## crystalline HfVN2/a-HfSiO4 gate stack
ML-r2SCAN results
remark: a learned potential made the glass
unrelaxed work of separation: 1.5 J/m²

## MoW/a-HfO2 gate stack
ML-r2SCAN results
remark: a learned potential made the glass
unrelaxed work of separation: 2.8 J/m²

## PtTa/a-ZrO2 gate stack
ML-r2SCAN results
remark: a learned potential made the glass
unrelaxed work of separation: 3.3 J/m²

## Sb3Ir on amorphous HfO2
ML-r2SCAN results
remark: a learned potential made the glass
unrelaxed work of separation: 0.3 J/m²

## AuTi on amorphous HfO2 with 7 O/nm² between them
ML-r2SCAN results
remark: a learned potential made the glass
unrelaxed work of separation: 3.9 J/m²

## Ru3Ta/a-Al2O3 gate stack, with 7 O/nm² at the interface
ML-r2SCAN results
remark: a learned potential made the glass
unrelaxed work of separation: 2.0 J/m²

## Ta3Nb on amorphous SiO2
ML-r2SCAN results
remark: a learned potential made the glass
unrelaxed work of separation: 2.6 J/m²

## Ca3Fe on amorphous HfO2
ML-r2SCAN results
remark: a learned potential made the glass
unrelaxed work of separation: 2.8 J/m²

## largely disordered Al3Zn on amorphous HfO2
ML-r2SCAN results
remark: a learned potential made the glass
unrelaxed work of separation: 2.1 J/m²

## crystalline Ta3ZrN4/a-HfSiO4 gate stack
ML-r2SCAN results
remark: a learned potential made the glass
unrelaxed work of separation: 0.7 J/m²

## crystalline Ti3HfN4 on amorphous Al2O3 with 4.5 O/nm² between them
ML-r2SCAN results
remark: a learned potential made the glass
unrelaxed work of separation: 4.1 J/m²

## crystalline MoAlC2 on amorphous ZrO2 with 2 O/nm² between them
ML-r2SCAN results
remark: a learned potential made the glass
unrelaxed work of separation: 3.5 J/m²

## Sc3Mg/a-SiO2 gate stack
ML-r2SCAN results
remark: a learned potential made the glass
unrelaxed work of separation: 3.0 J/m²

## crystalline Ti3TaN4/a-HfO2 gate stack, with 7 O/nm² at the interface
ML-r2SCAN results
remark: a learned potential made the glass
unrelaxed work of separation: 4.7 J/m²

## Mo3Nb/a-Al2O3 gate stack
ML-r2SCAN results
remark: a learned potential made the glass
unrelaxed work of separation: 2.4 J/m²

## Bi3Rh/a-HfO2 gate stack, with 2 O/nm² at the interface
ML-r2SCAN results
remark: a learned potential made the glass
unrelaxed work of separation: 1.2 J/m²

## Ru3Bi/a-Al2O3 gate stack
ML-r2SCAN results
remark: a learned potential made the glass
unrelaxed work of separation: 0.2 J/m²

## BaCo on amorphous HfSiO4
ML-r2SCAN results
remark: a learned potential made the glass
unrelaxed work of separation: 2.1 J/m²

## crystalline Nb3Tc/a-HfSiO4 gate stack, with 4.5 O/nm² at the interface
ML-r2SCAN results
remark: a learned potential made the glass
unrelaxed work of separation: 1.9 J/m²

## Cu3Sr on amorphous HfSiO4
ML-r2SCAN results
remark: a learned potential made the glass
unrelaxed work of separation: 1.8 J/m²

## Mo3Ru/a-SiO2 gate stack
ML-r2SCAN results
remark: a learned potential made the glass
unrelaxed work of separation: 1.6 J/m²

## RuTa on amorphous SiO2
ML-r2SCAN results
remark: a learned potential made the glass
unrelaxed work of separation: 1.7 J/m²

## crystalline Hf3WC4/a-SiO2 gate stack
ML-r2SCAN results
remark: a learned potential made the glass
unrelaxed work of separation: 1.1 J/m²

## largely disordered AgPt/a-ZrO2 gate stack
ML-r2SCAN results
remark: a learned potential made the glass
unrelaxed work of separation: 1.1 J/m²